GaAl3N4 (space group Pm), interstitial H, in the growth that favours it most by ML-r²SCAN with HSE06 band edges (remark: further charges may be stable) -> formation energy with Fermi level in mid gap 2.38 eV
monoclinic Tl2Pb3ThTe6 (space group C2/m, No. 12), substitutional Mg on the Tl site, under the most favorable growth conditions for the defect by ML-r²SCAN with HSE06 band edges (remark: further charges may be stable) -> formation energy with Fermi level in mid gap 0.82 eV
cubic SrLa2O4 (space group Fd-3m, No. 227), substitutional Hf on the La site, under the most favorable growth conditions for the defect by ML-r²SCAN with HSE06 band edges (remark: further charges may be stable) -> formation energy with Fermi level in mid gap -0.84 eV
triclinic CaAl2Si2O8 (space group P-1, No. 2), Cl at an interstitial site, under the most favorable growth conditions for the defect by ML-r²SCAN with HSE06 band edges (remark: further charges may be stable) -> formation energy with Fermi level in mid gap 1.81 eV
monoclinic AgInSeS (space group Cc, No. 9), substitutional Pr on the In site, under the most favorable growth conditions for the defect by ML-r²SCAN+rVV10 with HSE06 band edges (remark: further charges may be stable) -> formation energy with Fermi level in mid gap 1.37 eV
monoclinic Sr4AlNbO8 (space group P2_1/c, No. 14), substitutional K on the Sr site, under the most favorable growth conditions for the defect by ML-r²SCAN with HSE06 band edges (remark: further charges may be stable) -> formation energy with Fermi level in mid gap -0.08 eV
orthorhombic Na4Th2Be5Zn7P12 (space group Pmn2_1, No. 31), substitutional O on the P site, under the most favorable growth conditions for the defect by ML-r²SCAN with HSE06 band edges (remark: further charges may be stable) -> formation energy with Fermi level in mid gap 1.83 eV
tetragonal Zn5SeS4 (space group I-4m2, No. 119), substitutional Fe on the Zn site, under the most favorable growth conditions for the defect by ML-r²SCAN with HSE06 band edges (remark: further charges may be stable) -> formation energy with Fermi level in mid gap 0.27 eV
orthorhombic BaGe2S2N2 (space group Pbcn, No. 60), substitutional Mo on the Ge site, under the most favorable growth conditions for the defect by ML-r²SCAN with HSE06 band edges (remark: further charges may be stable) -> formation energy with Fermi level in mid gap 1.95 eV
rhombohedral Ca2LaNbO6 (space group R3, No. 146), substitutional Ti on the Nb site, under the most favorable growth conditions for the defect by ML-r²SCAN with HSE06 band edges (remark: further charges may be stable) -> formation energy with Fermi level in mid gap -0.29 eV
Al2CrS4 (space group P-1), Cr on S's site, in the growth that favours it most by ML-r²SCAN with HSE06 band edges (remark: further charges may be stable) -> formation energy with Fermi level in mid gap 2.64 eV
alpha-Bi2Mo3O12, substitutional Te on the Bi site by an ML model of the study of a defect (r²SCAN, against HSE06's band edges) (remark: further charges may be stable) -> defect's formation energy in mid-gap, under the growth that favours it 0.13 eV
monoclinic Ba2CdS3 (space group Cc, No. 9), substitutional In on the Cd site, under the most favorable growth conditions for the defect by ML-r²SCAN with HSE06 band edges (remark: further charges may be stable) -> formation energy with Fermi level in mid gap -0.18 eV
kesterite-type Cu2ZnSnS4, substitutional F on the S site, under the most favorable growth conditions for the defect by ML-r²SCAN with HSE06 band edges (remark: further charges may be stable) -> formation energy with Fermi level in mid gap 1.25 eV
orthorhombic MgAl2O4 (space group Cmcm, No. 63), substitutional F on the O site, under the most favorable growth conditions for the defect by ML-r²SCAN with HSE06 band edges (remark: further charges may be stable) -> formation energy with Fermi level in mid gap 0.01 eV
triclinic BaBi6O4(PO4)4 (space group P-1, No. 2), Bi vacancy, under the most favorable growth conditions for the defect by ML-r²SCAN with HSE06 band edges (remark: further charges may be stable) -> formation energy with Fermi level in mid gap 1.13 eV